Output of a DFT surrogate for materials that may not exist.

Ga3Fe4BiO10 (P-1) was studied in ML-HSE06, where its high-frequency dielectric constant equals 4.37.
InBaTe3 (R-3) was studied in ML-r2SCAN, where its high-frequency dielectric constant equals 9.1.
MgP₂O₄ (Pbcn) was studied in ML-r2SCAN, where its r2SCAN high-frequency relative permittivity equals 2.99.
Ba₂ZnHgSe₂S₂ (C2/m) was studied in ML-r²SCAN and r²SCAN+rVV10, where its high-frequency dielectric constant equals 5.80.
Within ML-HSE06, TmNb₃O₉ (P2₁/m) is found to have a high-frequency dielectric constant of 4.76.
Sr₂Mo₃Pd₅F₃₀ (P-1) was studied in ML-HSE06, where its high-frequency dielectric constant equals 2.72.
NaNb₉Ag₂Sn₆O₃₆ (C222₁) was studied in ML-HSE06, where its high-frequency dielectric constant equals 4.53.
Within ML-r²SCAN+U and HSE06, Cr5(PO4)4 (P-1) is found to have a high-frequency dielectric constant of 3.08.
Within ML-r2SCAN, SrMn₂AsP (I4mm) is found to have a r2SCAN high-frequency relative permittivity of 11.7.
Within ML-r2SCAN, H₂₆C₂₆N₃Cl₃O₁₂ (P2₁/m) is found to have a high-frequency dielectric constant of 2.88.
Fe(N₂H₅)₂(MoO₄)₂ (P-1) was studied in ML-r²SCAN+U+rVV10 and HSE06, where its high-frequency dielectric constant equals 3.32.
InAsSe₄ (I-4) was studied in ML-r2SCAN, where its r2SCAN high-frequency relative permittivity equals 7.13.
ThVN3 (C2/m) was studied in ML-r2SCAN, where its r2SCAN high-frequency relative permittivity equals 9.4.
Cs4Ta7Se14 (P63/m) was studied in ML-r2SCAN, where its r2SCAN high-frequency relative permittivity equals 8.8.
Within ML-HSE06, BaLaYMoO₆ (C2/m) is found to have a high-frequency dielectric constant of 4.68.
CsSmSiS₄ (P2₁2₁2₁) was studied in ML-r²SCAN and r²SCAN+rVV10, where its high-frequency dielectric constant equals 4.31.
Within ML-HSE06, GaAl₅O₉ (Pm) is found to have a high-frequency dielectric constant of 2.98.
KSrScSi₂O₇ (P2₁/c) was studied in ML-HSE06, where its high-frequency dielectric constant equals 2.86.
MgTeS3 (R3c) was studied in ML-r2SCAN, where its high-frequency dielectric constant equals 9.3.
Within ML-HSE06, Ba₃NiOs₂O₉ (P-3m1) is found to have a high-frequency dielectric constant of 5.58.
antimony(III) phosphate (SbPO₄) (Pmma) was studied in ML-PBEsol+U, where its high-frequency dielectric constant equals 3.85.
Within ML-r²SCANh, CaTiV₄O₁₃ (Cmcm) is found to have a high-frequency dielectric constant of 3.99.
CdIn₄Sb₄Se (Cm) was studied in ML-r²SCANh, where its high-frequency dielectric constant equals 12.0.
Within ML-HSE06, SnSrMnTe3 (Cmcm) is found to have a high-frequency dielectric constant of 9.6.
Within ML-HSE06, on the structure from r²SCANh, In3Al5O12 (C2/c) is found to have an electronic contribution to the relative permittivity at the HSE06 level of 3.29.
KZn4Nb3Se12 (R3) was studied in ML-r2SCAN, where its high-frequency dielectric constant equals 7.43.
Within ML-r²SCAN+rVV10 and HSE06, K2MnP2S6 (P21/c) is found to have a high-frequency dielectric constant of 4.09.
Within ML-r2SCAN, Ca₅TeS₄ (I4/mmm) is found to have a r2SCAN high-frequency relative permittivity of 4.83.
Cu2TiVO4 (C2/m) was studied in ML-r2SCAN, where its high-frequency dielectric constant equals 8.9.
Within ML-HSE06, on the structure from r²SCAN0, boric oxide (B₂O₃) (Ia-3) is found to have an electronic contribution to the relative permittivity at the HSE06 level of 2.15.
Hf₂V₈Co₂O₁₉ (P4/mmm) was studied in ML-HSE06, where its high-frequency dielectric constant equals 5.28.
Within ML-HSE06, CsSr₂F₅ (I4/mcm) is found to have a high-frequency dielectric constant of 2.16.